ML-r²SCAN gives melt-quenched amorphous Si–Ca–O–N (33.5 at.% Si, 7.3 at.% Ca, 29 at.% O and 30.2 at.% N) (remark: a learned potential made the glass) a total dielectric constant (electronic + ionic) of 8.2.
ML-r²SCAN predicts that amorphous In96Al4 oxide (remark: a learned potential made the glass) has a total dielectric constant (electronic + ionic) of 15.8.
ML-r²SCAN gives melt-quenched amorphous GeTeSe (atomic ratio Ge:Te:Se = 21:47:32) (remark: a learned potential made the glass) a total dielectric constant (electronic + ionic) of 16.9.
ML-r²SCAN predicts that melt-quenched amorphous Ta11.9La10.6Ti10.6O66.9 (remark: a learned potential made the glass) has a total dielectric constant (electronic + ionic) of 23.1.
ML-r²SCAN gives melt-quenched amorphous Al25.8Ta8.9Ca2.2O63.1 (remark: a learned potential made the glass) a total dielectric constant (electronic + ionic) of 11.1.
ML-r²SCAN predicts that melt-quenched amorphous B–Al–O–N (31 at.% B, 13.3 at.% Al, 34 at.% O and 21.7 at.% N) (remark: a learned potential made the glass) has a total dielectric constant (electronic + ionic) of 5.77.
ML-r²SCAN gives melt-quenched amorphous Si23.3Ti10O66.7 (remark: a learned potential made the glass) a total dielectric constant (electronic + ionic) of 6.12.
ML-r²SCAN predicts that melt-quenched amorphous GeSiAsSe (atomic ratio Ge:Si:As:Se = 17:8:11:64) (remark: a learned potential made the glass) has a total dielectric constant (electronic + ionic) of 8.0.